Surrogate-model predictions

Compound, Functional, Remark, Interfacial work of separation [J/m²]
monoclinic BiSe2 (100) grown on rock-salt LiF (100), surrogate r2SCAN+rVV10, -, 0.24
R32 Ni3Se2(10-11) on Pm-3m FeNi3(111), surrogate r2SCAN+rVV10, -, 2.45
AlB2-type YbSi2 (11-20) grown on rutile IrO2 (101), surrogate r2SCAN+rVV10, -, 3.24
Pm-3n Nb3Ge(110) on P63/mmc NiAs(10-10), surrogate r2SCAN+rVV10, -, 4.43
cubic ScAl3 (110) grown on cubic K2PdCl6 (110), surrogate r2SCAN+rVV10, this method failed a lab check: work of separation, 2.05
pyrochlore Bi2Ru2O7 (111) grown on orthorhombic Cu2SnTe3 (101), surrogate r2SCAN+rVV10, -, 1.2
P-6m2 TaN(10-10) on P63/mmc YSF(0001), surrogate r2SCAN+rVV10, this method failed a lab check: work of separation, 0.66
Fm-3m Li2Se(110) on P-3m1 CaCd2Sb2(0001), surrogate r2SCAN+rVV10, -, 0.61
Fm-3m La(111) on Fd-3m LaMg2(111), surrogate r2SCAN+rVV10, -, 1.89
Ca (111)/ZnO (11−20) (wurtzite type) interface, surrogate r2SCAN+rVV10, this method failed a lab check: a work of adhesion's change between two substrates, 2.01
orthorhombic PtGe2 (110) grown on cubic YZn (111), surrogate r2SCAN+rVV10, -, 3.07
orthorhombic VB (010) grown on cubic ScPt3 (100), surrogate r2SCAN+rVV10, -, 4.99
rhombohedral Ni3Se2 (01-12) grown on tetragonal CuInSe2 (110), surrogate r2SCAN+rVV10, this method failed a lab check: work of separation, 1.02
C15 ZrW2 (111) grown on fcc Cu (111), surrogate r2SCAN+rVV10, -, 4.17
hexagonal Tb (0001) grown on bcc W (111), surrogate r2SCAN+rVV10, -, 4.21
P-3m1 MgBr2(0001) on P63/mmc Al5C3N(0001), surrogate r2SCAN+rVV10, -, 0.27
orthorhombic AlTaO4 (010) grown on tetragonal SrCu2O2 (100), surrogate r2SCAN+rVV10, -, 1.23
α-V3S (110) grown on tetragonal InBi (001), surrogate r2SCAN+rVV10, -, 1.24
orthorhombic AuSn4 (010) grown on δ-NbN (100), surrogate r2SCAN+rVV10, -, 1.08
C15 HfMo2 (100) grown on cubic LaSe (100), surrogate r2SCAN+rVV10, -, 2.03
Cu(001) on YTaO4(−111) (M′-fergusonite structure), surrogate r2SCAN+rVV10, this method failed a lab check: a work of adhesion's change between two substrates, 0.88
Sn (100)/Mo-terminated Mo3Si (001) (A15 type) interface, surrogate r2SCAN+rVV10, "this method has passed no lab check, and failed one on pairs that react", 2.62
monoclinic SrNb2O6 (010) grown on cubic LiBr (100), surrogate r2SCAN+rVV10, -, 0.75
Os (0001)/GaN (11−20) (wurtzite type) interface, surrogate r2SCAN+rVV10, this method failed its lab check, 2.56